Surrogate-model predictions

ML-DFT-HSE06 gives a La_C-V_C pair in 4H-SiC a binding energy (positive if they attract) (La_C(0) + v_C(+2) → La_C–v_C(+2)) of 2.81 eV.
surrogate DFT-HSE06 predicts that Br on Si's site next to interstitial Na in diamond cubic Si (Fd-3m) has a binding energy (positive if they attract) (Br_Si(0) + Na_i(+1) → Br_Si–Na_i(+1)) of 0.53 eV.
estimated DFT-HSE06 predicts that P on La's site next to Sc on La's site in rhombohedral LaAlO3 (R-3c) has a binding energy (positive if they attract) (P_La(0) + Sc_La(0) → P_La–Sc_La(0)) of 0.3 eV.
estimated DFT-HSE06 predicts that Se on O's site next to a vacancy of Ga in β-Ga2O3 (C2/m) has a binding energy (positive if they attract) (Se_O(+3) + v_Ga(+1) → Se_O–v_Ga(+4)) of 6.9 eV.
ML-predicted DFT-HSE06 gives S on N's site next to interstitial Fe in wurtzite GaN (P63mc) a binding energy (positive if they attract) (S_N(+1) + Fe_i(+1) → S_N–Fe_i(+2)) of -0.7 eV.
estimated DFT-HSE06 predicts that a N_As-Coᵢ pair in CuAu-I ordered In₀.₅Ga₀.₅As (modeled as an ordered alloy) has a binding energy (positive if they attract) (N_As(0) + Co_i(+1) → N_As–Co_i(+1)) of 0.16 eV.
ML-estimated DFT-HSE06 predicts that N on O's site next to interstitial Cr in α-quartz SiO2 (P3221) has a binding energy (positive if they attract) (N_O(0) + Cr_i(+2) → N_O–Cr_i(+2)) of 1.18 eV.
estimated DFT-HSE06 gives an As_Si-Cd_Si pair in sinoite (Si₂N₂O) a binding energy (positive if they attract) (As_Si(+1) + Cd_Si(0) → As_Si–Cd_Si(+1)) of 0.5 eV.
ML-DFT-HSE06 gives a Sr_Ga-Oᵢ pair in GaAs a binding energy (positive if they attract) (between neutral defects) of 0.43 eV.
ML-predicted DFT-HSE06 predicts that a Ti_Hf-W_Hf pair in monoclinic HfO₂ has a binding energy (positive if they attract) (between neutral defects) of 0.12 eV.
surrogate DFT-HSE06 predicts that a Na_In-V_In pair in cubic In₂O₃ has a binding energy (positive if they attract) (Fermi level at the host's own trapped hole's level) of 1.36 eV.
ML-estimated DFT-HSE06 predicts that a Ge_Si-Nᵢ pair in beta-Si₃N₄ has a binding energy (positive if they attract) (Ge_Si(0) + N_i(-1) → Ge_Si–N_i(-1)) of 0.03 eV.